Rough figures, taken from calculations and perturbed at random

Task: estimate the approximate HSE06 result for a carbon atom occupying a phosphorus lattice site adjacent to a phosphorus antisite on the indium site in InP (indium phosphide).
Answer: (+1/0) thermodynamic transition level above the valence band edge 1.39 eV

Q: What does approximate HSE06 give for Ba on Hf's site next to F on O's site in monoclinic HfO2 in P21/c (remark: the host may rearrange around Ba_Hf–F_O(+1))?
A: The (+1/-1) thermodynamic transition level above the valence band edge is 1.16 eV.

Q: What does approximate HSE06 give for a vacancy of C next to a vacancy of C in 4H-SiC in P63mc?
A: The (+3/+2) thermodynamic transition level above the valence band edge is 0.34 eV.

Q: What does approximate HSE06 give for an indium atom occupying a gallium lattice site adjacent to a sulfur atom occupying an oxygen lattice site in monoclinic gallium oxide (remark: In_Ga–S_O(+4) may not be converged)?
A: The (+4/+2) thermodynamic transition level above the valence band edge is 1.52 eV.